Estimates, from a fitted model

Columns: ML-estimated formation enthalpy [eV/atom]; ML-estimated Debye characteristic temperature [K]; ML-estimated fusion temperature [K]; ML-estimated mean atomic volume [Å³]
NiPt2Sb4S9: -0.39 230 979 21
Tl5S3: -0.33 100 698 28
TaAl1.31Cu0.69: -0.35 410 1763 15.0
NaAuO2: -0.89 280 1079 13.1
Ag2FeZrSe4: -0.69 180 1129 23
LuMn2: -0.15 290 1585 16.8
Gd2GeCl2: -1.86 230 1428 27
Ce3Mg11 (Immm): -0.10 280 1003 27
RbNdF4: -3.96 290 1271 16.8
CaBi3 (No. 221): -0.46 120 822 30
LaPd2: -0.85 220 1627 19.7
I6Rb2W: -0.85 99 802 40
ZnCo2: -0.05 390 1374 12.0
CoCS3: -0.20 320 918 16.8
Ce2SN2: -2.01 360 2083 17.6
Tb2Ta3Mn5: -0.14 280 1690 17.0
PbI4: -0.32 97 518 44
TeH2: 0.10 140 335 21
ZrCo2Ge: -0.60 390 1776 13.7
ZnGe2O5: -1.94 520 1544 10.8
VCuH3O5: -1.46 400 811 9.9
Fe3AsO7: -1.61 500 1490 11.7
SmTi13: -0.02 350 1607 18.5
FeN2: 0.14 760 1327 8.1